These calculated values have been blurred a little, so none is exact.

For 1L-MoSTe/1L-WSe2 (remark: this method failed a lab check: barrier for holes), approximate r2SCAN+rVV10 with HSE06 band edges gives the hole barrier from the bottom layer into the top layer as about -0.45 eV.
Approximate hybrid DFT (HSE06) | the zirconium-vacancy pair (Zr(Al)–V(Al)) in wurtzite AlN (remark: v_Al can rearrange into a lower defect) | pairing energy (energy cost of separating the pair) for (Zr(Al)-V(Al))[+] from Zr(Al)[+] + V(Al)[0] | 0.07 eV
The approximate DFT (r2SCAN) functional places the E(solute at interface) − E(solute in bulk AlN) for the Be-for-Al or Be-for-Ga substitution at the heterointerface of AlN on (0001)-oriented GaN (2.85×10¹⁴ per cm²) at about -0.38 eV.
The approximate r2SCAN (VASP, relaxed, force limit: 0.015, k points: 3) prediction for the n-SBH change of Se_Si at the a-Ti0.50Si0.50/Si contact (sample 14, plane 2, site 2, neighbours: 2 Ti, 3 Si) is about 0.11 eV.
